Surrogate-model predictions (not first-principles results).

O8Ti3Zn2 (No. 186) | ML-r2SCAN+U | CBM effective mass: 2.44 m_e
TaMnRu2 (Fm-3m), neutral Mn vacancy, Mn-rich | ML-r2SCAN | formation enthalpy: 2.71 eV
amorphous Al82Cu10Hf8 oxide | ML-r2SCAN with HSE06's shift (remark: a learned potential made the glass; this method failed a lab check) | predicted Tauc gap energy ET: 4.67 eV
CuO6RaSe2 (No. 31) | ML-HSE06 | high-frequency dielectric constant: 3.30
Ca2Li4MgN6Si2 (No. 12), (11-2)-oriented surface, from the bulk band edges | ML-HSE06 | ionization potential (IP): 4.29 eV
N3WY (No. 62), N vacancy defect | ML-DD-RSH-CAM (remark: further charges may be stable) | (0/−1) CTL above the VBM: 2.63 eV
ZrMnCoSi2 (P-3m1) | ML-r2SCAN | heat of formation: -0.61 eV/atom
amorphous SiO2/HfO2 with an oxide layer of 75% Ge and 25% Ce | ML-r2SCAN (remark: a learned potential made the glass; this method failed a lab check; the HfO2 is largely crystalline) | ΔVth: -0.296 V
amorphous 41Ta2O5-33.3Nb2O5-16.2B2O3-9.5ZrO2 (mol%) | ML-r2SCAN (remark: a learned potential made the glass) | ε(0): 17.5
Ti3Ni2 (Pmmm), Ni and Ti on each other's sites, charge: 0 | ML-r2SCAN | ΔE for site exchange of a nearby atom pair: 0.95 eV
CuF4Na4O (No. 129), (001)-oriented surface | ML-r2SCAN | ionization potential (IP): 3.45 eV
AlLiPdZr (No. 129) | ML-r2SCAN | electron-phonon resistivity at 300 K: 40.7 micro-ohm cm
Ba9Ca3Mg3Bi2P8 (P21), at 300 K | ML-r2SCAN+rVV10 | lattice thermal conductivity κ_pure of isotopically pure material: 1.05 W/(m K)
Ge0.25Si0.75/Si0.34375Ge0.5625Sn0.09375, strained to Ge0.90625Sn0.09375 (001) | ML-HSE06 with spin–orbit coupling (remark: this method failed a lab check) | conduction band offset of Si0.34375Ge0.5625Sn0.09375 with respect to Si0.75Ge0.25: 0.51 eV
BiF6Rb2Tl (No. 14), Rb vacancy defect, at the chemical potential limit most favorable to the defect | ML-r2SCAN with HSE06 band edges (remark: further charges may be stable) | energy of defect formation with the Fermi level at the gap centre: -0.58 eV
monolayer PtSe2 on RuAl(110) | ML-r2SCAN+rVV10 | unrelaxed work of adhesion: 1.81 J/m^2